Machine-learning estimates for real and hypothetical materials.

When the GaN(101̄0)/TiPdGe interface is calculated with ML-DFT (r2SCAN), the γ_int is 0.8 J/m2.

When the diamond(111)/Ti₂AlC interface is calculated with ML-DFT (r2SCAN), the γ_int is 0.9 J/m2.